These calculated values have been blurred a little, so none is exact.

According to approximate PBE0, the E(+1/0) - E_VBM for Ti on Hf's site next to Zr on Hf's site in monoclinic HfO2 (P21/c) equals 0.25 eV.
Modelling B on Si's site next to interstitial C in 4H-SiC (P63mc) with approximate r²SCAN, one finds that the E(0/−1) - E_VBM is about 1.7 eV.
Approximate PBE0 puts the E(0/−2) - E_VBM for the Mg_Hf-C_O complex in m-hafnium oxide at 4.30 eV.
In the approximate HSE06 description of Ge on Al's site next to Ti on Al's site in α-Al2O3 (R-3c), the E(−1/−2) - E_VBM is about 6.95 eV.
Modelling Sn on In's site next to a vacancy of O in InGaZnO4 (P2/m, an ordered alloy) with approximate HSE06, one finds that the E(+3/+1) - E_VBM is about 2.9 eV.
Within approximate HSE06, the E(+2/+1) - E_VBM for Hf on Al's site next to N on O's site in theta-Al2O3 (C2/m) comes to about 0.5 eV.
Approximate HSE06 puts the E(−1/−2) - E_VBM for Be on Si's site next to Sc on Si's site in 4H-SiC (P63mc) (remark: Be_Si–Sc_Si can rearrange into a lower defect) at 0.8 eV.
Q: What is the approximate HSE06 E(+1/0) - E_VBM for the H_i-Zn_Ga complex in IGZO (#10, chemically ordered alloy)? A: -0.27 eV.
Approximate r²SCAN | the Ti_Si-O_C complex in 4H-silicon carbide (#186) | E(+2/+1) - E_VBM | 0.71 eV
For the E(0/−1) - E_VBM of the V_O-Ti_Zr complex in monoclinic zirconia (#14), approximate r²SCAN yields 3.67 eV.
